Machine-learning estimates, not calculations

monoclinic ZrO2, missing zirconium atom beside a missing zirconium atom; surrogate HSE06; energy gain upon v_Zr(-1) + v_Zr(0) → v_Zr–v_Zr(-1) 1.31 eV